Ca2MgAs2 in Cmc2_1, substitutional O impurity at the As site (OAs) | ML-HSE06 (remark: further charges may be stable) | E(0/−) - E_VBM: 1.76 eV
Se-Sn-S glass (35 at.% Sn and 5 at.% S, balance Se) | an ML model of a learned potential | density: 4.93 g cm⁻³